These calculated values have been blurred a little, so none is exact

wurtzite GaN, In(Ga)–Ca(Ga)
functional: approximate hybrid DFT (HSE06)
binding energy Eb (Ca(Ga)[-1] + In(Ga)[0] → (Ca(Ga)-In(Ga))[-1], positive means attraction): 0.14 eV

monoclinic ZrO2 (P21/c, No. 14), C(O)–Al(Zr)
functional: approximate hybrid DFT (HSE06)
binding energy Eb (Al(Zr)[-1] + C(O)[+3] → (Al(Zr)-C(O))[+2], positive means attraction): 2.54 eV

zinc-blende CdTe (F-43m), Cl on Te's site next to a vacancy of Te
functional: approximate hybrid DFT (HSE06)
binding energy Eb (Cl(Te)[+1] + v(Te)[+2] → (Cl(Te)-v(Te))[+3], positive means attraction): -0.22 eV

α-Al2O3 (R-3c), Ga on Al's site next to a vacancy of Al
functional: approximate hybrid DFT (HSE06)
remark: Ga_Al–v_Al can rearrange into a lower defect; v_Al can rearrange into a lower defect
binding energy Eb (neutral pair from neutral constituents, positive means attraction): 0.07 eV

α-quartz SiO2 (P3221, No. 154), O(i)–Zr(Si)
functional: approximate hybrid DFT (HSE06)
binding energy Eb (Zr(Si)[0] + O(i)[-2] → (Zr(Si)-O(i))[-2], positive means attraction): 1.48 eV

baddeleyite-type HfO2, Cu(i)–Zr(Hf)
functional: approximate hybrid DFT (HSE06)
binding energy Eb (neutral pair from neutral constituents, positive means attraction): -0.38 eV

ordered Hf0.5Zr0.5O2 (Pc, No. 7), Mg(Hf)–Al(Zr), long-range-ordered alloy
functional: approximate hybrid DFT (HSE06)
remark: the host may rearrange around Al_Zr–Mg_Hf(0); Al_Zr–Mg_Hf can rearrange into a lower defect; the host may rearrange around Mg_Hf(0)
binding energy Eb (Al(Zr)[0] + Mg(Hf)[0] → (Al(Zr)-Mg(Hf))[0], positive means attraction): 1.21 eV

4H-SiC (P63mc, No. 186), v(Si)–O(C)
functional: approximate hybrid DFT (HSE06)
remark: v_Si can rearrange into a lower defect
binding energy Eb (O(C)[+2] + v(Si)[-1] → (O(C)-v(Si))[+1], positive means attraction): 3.72 eV

zinc-blende GaAs (F-43m), Mg on Ga's site next to a vacancy of Ga
functional: approximate hybrid DFT (HSE06)
remark: Mg_Ga–v_Ga(0) can rearrange into a lower defect; the host may rearrange around Mg_Ga–v_Ga(0); Mg_Ga–v_Ga can rearrange into a lower defect; v_Ga can rearrange into a lower defect
binding energy Eb (Mg(Ga)[-1] + v(Ga)[0] + h⁺ → (Mg(Ga)-v(Ga))[0], positive means attraction): 0.68 eV

cubic Sc2O3, v(O)–Zr(Sc)
functional: approximate hybrid DFT (HSE06)
binding energy Eb (neutral pair from neutral constituents, positive means attraction): -0.17 eV

diamond cubic Si, O(i)–S(Si)
functional: approximate hybrid DFT (HSE06)
binding energy Eb (S(Si)[+1] + O(i)[0] → (S(Si)-O(i))[+1], positive means attraction): 0.53 eV